Predictions of a model fitted to DFT for possibly hypothetical materials (not calculations).

Hf6MnV3C2 [P4132]; ML-DFT (r2SCAN); F_vib(200 K): 19 meV per atom
La4Rh2Pd5 [P2/m]; ML-DFT (r2SCAN); cohesive energy of the solid: 5.1 eV/atom
ordered Al0.5InGa0.5O3 [Cmc2_1]; ML-DFT (r2SCAN); largest squared electromechanical coupling coefficient for thickness vibration: 2.0 %
B2O3–P2O5 glass (74 mol% B2O3, 26 mol% P2O5); ML-r2SCAN with HSE06's shift (remark: a learned potential made the glass; this method failed a lab check); n at 633 nm: 1.51